Machine-learning estimates for materials that may not exist:

ML-r²SCAN+rVV10 run on La₆P₂Po₃S (C2/m), (112̄) slab finished: work function = 2.85 eV